Machine-learning estimates, not calculations

## OsP2(001)/Ba3As2O8(0001) interface
ML-predicted r²SCAN+rVV10 results
work per unit area to separate the interface into two free surfaces: 0.81 J/m²

## InSiTe3(0001)/hexagonal MoTe2(0001) interface
ML-predicted r²SCAN+rVV10 results
work per unit area to separate the interface into two free surfaces: 0.31 J/m²

## FePd(001)/Ti3Al(0001) interface
ML-predicted r²SCAN+rVV10 results
work per unit area to separate the interface into two free surfaces: 4.6 J/m²

## Cu3Sn(100)/YPt2(111) interface
ML-predicted r²SCAN+rVV10 results
work per unit area to separate the interface into two free surfaces: 2.76 J/m²

## Rh(001)/TiSi2(111) (C54 type) interface
ML-predicted r²SCAN+rVV10 results
remark: this method has passed no lab check, and failed one on pairs that react
reversible work per unit area to separate the interface into two free surfaces: 5.27 J/m²

## VTc(110)/Cu3PSe4(010) interface
ML-predicted r²SCAN+rVV10 results
remark: this method failed a lab check: work of separation
work per unit area to separate the interface into two free surfaces: 2.89 J/m²

## PtCoO2(11-20)/TiRu(110) interface
ML-predicted r²SCAN+rVV10 results
work per unit area to separate the interface into two free surfaces: 3.75 J/m²

## P6/mmm MgB2(10-11) on P63/mcm Ti5Si3(10-11)
ML-predicted r²SCAN+rVV10 results
work per unit area to separate the interface into two free surfaces: 3.12 J/m²

## Mo2GaC(10-12)/VN(100) interface
ML-predicted r²SCAN+rVV10 results
work per unit area to separate the interface into two free surfaces: 2.45 J/m²

## TlAgTe(100)/InF3(10-14) interface
ML-predicted r²SCAN+rVV10 results
work per unit area to separate the interface into two free surfaces: 0.73 J/m²

## K(110)/Mo-terminated A15-type Mo3Si(001) interface
ML-predicted r²SCAN+rVV10 results
remark: this method has passed no lab check, and failed one on pairs that react
reversible work per unit area to separate the interface into two free surfaces: 1.02 J/m²

## Pb(111)/hexagonal YSi2(10-10) interface
ML-predicted r²SCAN+rVV10 results
work per unit area to separate the interface into two free surfaces: 1.1 J/m²

## Al(001)/TaN(110) (rock salt type) interface
ML-predicted r²SCAN+rVV10 results
remark: this method has passed no lab check, and failed one on pairs that react
reversible work per unit area to separate the interface into two free surfaces: 3.18 J/m²

## LaMg(100)/Ta2C(01-11) interface
ML-predicted r²SCAN+rVV10 results
work per unit area to separate the interface into two free surfaces: 2.23 J/m²

## P42/mnm RuO2(100) on R-3m Bi(01-12)
ML-predicted r²SCAN+rVV10 results
work per unit area to separate the interface into two free surfaces: 0.97 J/m²

## Pnma CoB(001) on Pmn21 Cu3PSe4(110)
ML-predicted r²SCAN+rVV10 results
remark: this method failed a lab check: work of separation
work per unit area to separate the interface into two free surfaces: 2.14 J/m²